Please note that all values here are machine-learned estimates of the indicated method's results, not actual calculations or measurements. Some random noise has been added.

System: germanium with As on the Ge sublattice sitting right next to Ru substituting for Ge; functional: ML-estimated HSE06; neutral-pair binding energy (positive when the pair is more stable than its separate neutral parts): 1.24 eV.
The predicted pair stabilization energy (energy saved by combining two neutral defects into a neutral complex) for substitutional Be on the Ge site paired with one Cu atom in place of a host Si atom at nearest-neighbour distance in SiGe, using ML-estimated HSE06, is 0.6 eV.
In this work, the neutral-pair binding energy (positive when the pair is more stable than its separate neutral parts) for Li occupying one Si site and W at an interstitial site side by side in SiGe, ordered as zinc blende (the real alloy is random) at the ML-estimated HSE06 level is 1.9 eV.
The ML-estimated r2SCAN+rVV10 value of the relaxed work of adhesion for Pb(001) deposited over 9.1 atoms of Mn per square nanometre on Ta-ended TaB2(0001) (aluminium diboride structure) (remark: this method has passed no lab check, and failed one on pairs that react) is about 3.05 J/m2.
Density functional theory with ML-estimated HSE06 puts the neutral-state binding energy for a defect pair in SiGe with a single Pd interstitial next to Sn substituting for Si at 0.3 eV.
When S on the Ge sublattice at the boundary between Ge(110) and a film of Ca2In (remark: an idealized interface) is treated with ML-estimated r2SCAN, the minimum segregation energy (interface minus semiconductor interior, at the most favourable site) is -3.7 eV.
Result for the Sb(0001)/Ta2C(01-11) (anti-CdI2 structure) stack with P at a dose of 8.2e14 cm^-2 between the layers (remark: this method has passed no lab check, and failed one on pairs that react), ML-estimated r2SCAN+rVV10 level, relaxed film-substrate work of separation: 0.5 J/m2.
In this work, the relaxed work of adhesion for the CuAu(101)-on-MoO2(-101) (tugarinovite structure) interface carrying Ti at a coverage of 0.56 ML (remark: this method has passed no lab check, and failed one on pairs that react) at the ML-estimated r2SCAN+rVV10 level is 2.0 J/m2.
For Ga(010) deposited over Cl at a coverage of 0.62 ML on fluorite-type NiSi2(110) (remark: this method has passed no lab check, and failed one on pairs that react), the separation energy per unit area (after relaxation, impurity kept on the side that minimizes the energy) expected from ML-estimated r2SCAN+rVV10 is about 0.6 J/m².
The relaxed separation work that ML-estimated r2SCAN assigns to a layer of Pt(111) on a substrate of YOF(0001) (rhombohedral oxyfluoride structure) with 1.3e15 Si atoms per square centimetre sandwiched between them (remark: not checked against measurements) is 0.17 J/m2.
Our ML-estimated HSE06 estimate of the pair binding energy (neutral charge states, negative if unbound) for bulk 2H-WS2 with the F-on-S substitution sitting right next to Cr occupying one W site is 1.1 eV.
Within ML-estimated r2SCAN, the solute segregation energy (energy with the dopant at its preferred interface site less that with it in the semiconductor) for one Be atom in place of a host Si atom sitting between the Sn film and the Si(110) surface (remark: an idealized interface) comes to -0.94 eV.
For a single Ag atom replacing Si and Sc at a site normally held by Si on neighbouring sites in silicon (remark: all defects neutral), ML-estimated HSE06 gives the pairwise binding energy as about 1.62 eV.
When the Cr(110)-on-matlockite-type LaOBr(001) interface carrying 1.1e15 O atoms per square centimetre (remark: this method failed a lab check: a work of adhesion's change between two substrates) is treated with ML-estimated r2SCAN+rVV10, the relaxed separation work (lower of the values for leaving the impurity on the film or on the substrate) is 0.4 J/m2.
Method: ML-estimated HSE06; property: binding energy; structure: a single Pt interstitial and Be on a host lattice site in adjacent positions in the Ge lattice (remark: all defects neutral); value: 1.8 eV.
The ML-estimated r2SCAN prediction for the relaxed interfacial work of separation of the Cr(110)-on-rock salt-type NaF(001) interface carrying a sheet density of 1.1e15 O atoms per cm² (remark: not checked against measurements) is 0.33 J/m2.
Estimated interfacial work of separation for the In(101)/Ta2O5(111) (B-type pentoxide structure) interface with 5.0 atoms of O per square nanometre (remark: not checked against measurements) (ML-estimated r2SCAN): about 0.75 J/m².
